None of the values below was calculated or measured; each is a machine-learned estimate of what the named method would yield. Some random noise has been added.

For a system consisting of nitrogen on the S sublattice as a nearest neighbour of silicon at a site normally held by W in 1L-WS$_2$, the ML-predicted DFT-HSE06 neutral complex binding energy is 1.2 eV.
The predicted pair binding energy (neutral pair from neutral constituents, positive means attraction) for the (Fe$_{i}$–H$_{i}$) defect complex in cubic AsGa, using ML-predicted DFT-HSE06, is about 2.30 eV.
In this work, the E_bind (neutral defects, > 0 is attractive) for a Cr_i-Bi_O pair in beta-Ga2O3 (C2/m) at the ML-predicted DFT-HSE06 level is about 1.0 eV.
In ML-predicted DFT-HSE06, the binding energy (positive if they attract) (between neutral defects) associated with the Fe_i–Bi_O pair in hexagonal La2O3 (P-3m1, trigonal) is 3.45 eV.
Entry for H on P's site next to W on Ga's site in zinc-blende GaP (F-43m): ML-predicted DFT-HSE06 E_b (neutral defects, positive = bound) = about 0.67 eV.
Applied to the nearest-neighbour pair of the molybdenum adatom and bromine at a site normally held by S in 1L-MoS$_2$, ML-predicted DFT-HSE06 gives the binding energy (energy released when two neutral defects form a neutral pair) as 2.20 eV.
The ML-predicted DFT-HSE06 functional places the pairing energy (positive means attraction) for neutral defects for P on O's site next to interstitial C in rutile TiO2 (P42/mnm) at about 1.1 eV.
For the E_b for neutral pair from neutral constituents (positive if bound) for the C-Cl pair (C_i–Cl_i) in cubic boron monoarsenide, the ML-predicted DFT-HSE06 value is about 2.1 eV.
Method: ML-predicted DFT-HSE06; property: binding energy (cost of moving the two defects far apart, all species neutral); structure: 1L-MoSe$_2$ containing an added hydrogen atom on top of the layer and an added fluorine atom on top of the layer as nearest neighbours; value: 3.49 eV.
ML-predicted DFT-HSE06 puts the complex binding energy (energy released on pairing) for neutral defects for C on P's site next to Ni on In's site in zinc-blende InP (F-43m) at -0.3 eV.
Within ML-predicted DFT-HSE06, the binding energy of the complex for neutral defects (> 0 is attractive) for the S–Cu complex (S_{As}–Cu_{i}) in AlAs comes to about 0.3 eV.
When an As-for-Sb substitution neighboring a N-for-Sb substitution in gallium(III) antimonide (GaSb) is treated with ML-predicted DFT-HSE06, the pairing energy (positive if bound) for neutral pair from neutral constituents is about 0.22 eV.
For a pair made of carbon incorporated on the zirconium sublattice and gallium incorporated on the zirconium sublattice (CZr–GaZr) in ordered Hf0.5Zr0.5O2 (Pc, an ordered alloy), we find the ML-predicted DFT-HSE06 pairing energy (> 0 is attractive) for neutral defects to be 0.6 eV.
Here the complex binding energy (sum of the two neutral formation energies minus that of the neutral pair) for 1L-MoS$_2$ with substitutional bromine on the S site sitting right next to beryllium on the Mo sublattice is given by ML-predicted DFT-HSE06 as 2.4 eV.
For the Wᵢ–Pdᵢ pair in anatase TiO₂, the pair binding energy (positive means attraction) for neutral pair from neutral constituents expected from ML-predicted DFT-HSE06 is 0.59 eV.
Applied to a vanadium interstitial defect paired with an In-on-Ce substitution in fluorite ceria, ML-predicted DFT-HSE06 gives the binding energy (isolated defects minus complex) for neutral defects as 2.03 eV.
The pair binding energy (positive = bound) for neutral pair from neutral constituents that ML-predicted DFT-HSE06 assigns to a pair made of Na at the Ga position and the vanadium interstitial in GaP is 2.6 eV.
